Neural-network predictions.

Within ML-r2SCAN, PbRa2B6O12 in No. 164 is found to have a total (electronic + ionic) dielectric constant of 9.9.